Estimated by a model fitted to DFT

At the ML-predicted r2SCAN+rVV10 level, Pnnm Zr2Se(100) on P63/mmc CaIn2P2(0001) (remark: this method failed a lab check: work of separation) shows a work of separation of 1.5 J/m².
At the ML-predicted r2SCAN+rVV10 level, a Ti3AlN (110) (Pm-3m)/LiTl (110) (Pm-3m) stack shows a work of separation of 2.2 J/m².
According to ML-predicted r2SCAN+rVV10, a CoB (001) (Pnma)/Nb6C5 (11-1) (C2/m) stack has a work of separation of 5.1 J/m².
At the ML-predicted r2SCAN+rVV10 level, a ZnSiO3 (110) (C2/c)/AgYTe2 (001) (P-42_1m) stack shows a work of separation of 0.9 J/m².
At the ML-predicted r2SCAN+rVV10 level, a Zr5Al3C (10-11) (P6_3/mcm)/TaTe2 (20-1) (C2/m) stack shows a work of separation of 1.6 J/m².
According to ML-predicted r2SCAN+rVV10, a Mg2Sn (110) (Fm-3m)/BiSe2 (100) (C2/m) stack has a work of separation of 1.1 J/m².
According to ML-predicted r2SCAN+rVV10, P4/nmm BaZrN2(001) on P4/nmm SmSF(001) has a work of separation of 0.6 J/m².
According to ML-predicted r2SCAN+rVV10, a ScAl3 (111) (Pm-3m)/LiGa (111) (Fd-3m) stack has a work of separation of 1.1 J/m².
According to ML-predicted r2SCAN+rVV10, a Li2AgSb (110) (F-43m)/Ag2O (110) (Pn-3m) stack has a work of separation of 2 J/m².
At the ML-predicted r2SCAN+rVV10 level, Fm-3m Ir2P(110) on P63/mmc TlInS2(10-12) (remark: this method failed a lab check: work of separation) shows a work of separation of 1.6 J/m².
At the ML-predicted r2SCAN+rVV10 level, a Rh (110) (Fm-3m)/SiO2 (10-10) (P3_221) stack (remark: this method failed a lab check: work of separation) shows a work of separation of 2.5 J/m².
At the ML-predicted r2SCAN+rVV10 level, a SrHg (100) (Pm-3m)/Ni3N (0001) (P6_322) stack shows a work of separation of 3.1 J/m².
At the ML-predicted r2SCAN+rVV10 level, an AlGaN2 (010) (Pmc2_1) [wurtzite (10-10)]/LiTa3O8 (010) (C2/c) stack shows a work of separation of 2 J/m².
According to ML-predicted r2SCAN+rVV10, a Cu (110) (Fm-3m)/RbDyS2 (0001) (R-3m) stack (remark: this method failed a lab check: work of separation) has a work of separation of 0.4 J/m².
According to ML-predicted r2SCAN+rVV10, a NbIr3 (110) (Pm-3m)/AgScSe2 (0001) (P-3m1) stack (remark: this method failed a lab check: work of separation) has a work of separation of 2.2 J/m².
At the ML-predicted r2SCAN+rVV10 level, a LaSe (100) (Fm-3m)/RbSmS2 (10-14) (R-3m) stack (remark: this method failed a lab check: work of separation) shows a work of separation of 1.3 J/m².